Mg3PdSe4 (RT): ML-estimated band gap = 1.95 eV

By comparison, the ML-estimated band gap of Mo3O12Sc2 is 3.83 electron volts.

ML-estimated formation enthalpy of Ba2Fe3TeO12 is -1.9 eV/atom at RT.

Recall: the ML-estimated energy gap of Nd3O8STe3 is 3.0 eV.

Cu3Bi0.9La0.1S3 displays an ML-estimated ionization energy of 4.8 eV.

Does anyone have the ML-estimated bulk modulus of FGaO handy?
It's 90 gigapascals.

ML-estimated coefficient of linear thermal expansion [Cd0.95Mg0.05] = 30.0 10⁻⁶/K

Keep in mind that the ML-estimated fundamental gap of K2RhC2 is 1.57 eV.

Reminder to self: ML-estimated melting temperature of Ce4FeGa12 = 1386 K.

Meanwhile, the ML-estimated enthalpy of formation of Nb1.29Pd0.71 is -0.17 eV/atom.

The room-temperature ML-estimated elastic constant C11 of Cu3Ga comes to 149 GPa.

Subject: TiSiO4 ML-estimated formation enthalpy
Hi, the value is -3.3 eV/atom.